Surrogate-model predictions

* Pm-3m CuAu3(110) on Fm-3m K2PtCl6(110): surrogate r2SCAN+rVV10 (remark: this method failed a lab check: work of separation) work of separation 0.6 J/m²
* Sn (100)/MgCO3 (10−14) (calcite type) stack: surrogate r2SCAN+rVV10 (remark: this method failed a lab check: a work of adhesion's change between two substrates) work of separation 0.3 J/m²
* film of cubic ZrIr3 (100) on monoclinic ZnAs2 (100): surrogate r2SCAN+rVV10 (remark: this method failed a lab check: work of separation) work of separation 2.9 J/m²
* Im-3m W(110) on R-3 SbI3(10-11): surrogate r2SCAN+rVV10 (remark: this method failed a lab check: work of separation) work of separation 1.9 J/m²
* Mg (0001)/Sr-terminated SrHfO3 (101) (orthorhombic perovskite type) stack: surrogate r2SCAN+rVV10 (remark: this method failed a lab check: a work of adhesion's change between two substrates) work of separation 0.8 J/m²
* film of tetragonal TiH2 (101) on orthorhombic Ag2GeO3 (010): surrogate r2SCAN+rVV10 (remark: this method failed a lab check: work of separation) work of separation 1.9 J/m²
* film of hexagonal TiSe (10-10) on trigonal BeF2 (10-11): surrogate r2SCAN+rVV10 (remark: this method failed a lab check: work of separation) work of separation 0.8 J/m²
* film of cubic FeRh (110) on orthorhombic SiSe2 (110): surrogate r2SCAN+rVV10 (remark: this method failed a lab check: work of separation) work of separation 0.6 J/m²
* film of cubic GaAs (100) on tetragonal SrTiN2 (001): surrogate r2SCAN+rVV10 work of separation 1.3 J/m²
* film of hexagonal Nb2AlC (0001) on monoclinic TaAs2 (20-1): surrogate r2SCAN+rVV10 work of separation 3.9 J/m²
* film of cubic YH2 (110) on yellow TlI (010): surrogate r2SCAN+rVV10 (remark: this method failed a lab check: work of separation) work of separation 0.9 J/m²
* film of tetragonal TaRu (101) on tetragonal Ba2SnO4 (001): surrogate r2SCAN+rVV10 (remark: this method failed a lab check: work of separation) work of separation 1.8 J/m²
* film of cubic Sc3InN (100) on tetragonal Cu2CdSiTe4 (001): surrogate r2SCAN+rVV10 (remark: this method failed a lab check: work of separation) work of separation 2.4 J/m²
* film of face-centered cubic Au (111) on tetragonal TaAs (101): surrogate r2SCAN+rVV10 work of separation 2.5 J/m²
* film of cubic ZnS (111)A on trigonal HfSe2 (0001): surrogate r2SCAN+rVV10 work of separation 0.3 J/m²
* Sr(111) on LaB6(111) (calcium hexaboride structure): surrogate r2SCAN+rVV10 (remark: this method has passed no lab check, and failed one on pairs that react) work of separation 1.4 J/m²
* Al (001)/TiC (110) (rock salt type) stack: surrogate r2SCAN+rVV10 (remark: this method has passed no lab check, and failed one on pairs that react) work of separation 3.7 J/m²
* Pnma IrSi(011) on Pm-3m SrTl(110): surrogate r2SCAN+rVV10 work of separation 2.2 J/m²
* P42/mnm V8N(100) on Fd-3m Ge(100): surrogate r2SCAN+rVV10 (remark: this method failed a lab check: work of separation) work of separation 3.7 J/m²
* film of rhombohedral BaSnF6 (11-20) on trigonal BaMg2Sb2 (0001): surrogate r2SCAN+rVV10 work of separation 0.6 J/m²
* film of α-Ta (110) on tetragonal ScVO4 (110): surrogate r2SCAN+rVV10 (remark: this method failed a lab check: work of separation) work of separation 2.5 J/m²
* film of orthorhombic IrSi (010) on vacancy-ordered double perovskite Cs2ZrCl6 (111): surrogate r2SCAN+rVV10 (remark: this method failed a lab check: work of separation) work of separation 0.4 J/m²
* I4/mmm In(001) on P21/c ZrO2(110): surrogate r2SCAN+rVV10 (remark: this method failed a lab check: work of separation) work of separation 0.7 J/m²
* film of hexagonal C (0001) on cubic ScS (100): surrogate r2SCAN+rVV10 work of separation 0.4 J/m²
* I41md TaP(103) on Im-3m Cr(110): surrogate r2SCAN+rVV10 work of separation 3.6 J/m²
* film of orthorhombic CaCl2 (010) on hexagonal InN (11-20): surrogate r2SCAN+rVV10 work of separation 0.8 J/m²
* film of cubic LaZn (110) on tetragonal FePd (101): surrogate r2SCAN+rVV10 work of separation 2.8 J/m²
* film of hexagonal Mg (0001) on cubic RbAu (100): surrogate r2SCAN+rVV10 (remark: this method failed a lab check: work of separation) work of separation 1 J/m²
* Fm-3m TiC(100) on I-42d CuInSe2(101): surrogate r2SCAN+rVV10 (remark: this method failed a lab check: work of separation) work of separation 0.8 J/m²
* film of rhombohedral PdCoO2 (0001) on hexagonal SrAg5 (0001): surrogate r2SCAN+rVV10 work of separation 3.5 J/m²
* Pnnm Pd2B(101) on I41/amd Mo2N(101): surrogate r2SCAN+rVV10 work of separation 4.2 J/m²
* Cmcm NaAlF4(010) on R-3m BaSiF6(10-10): surrogate r2SCAN+rVV10 work of separation 0.3 J/m²